Q: What does ML-r2SCAN give for Ag16 Ca2 Si1 Zn7 Zr7 (space group P1)?
A: The predicted E_gap is 0.00 eV.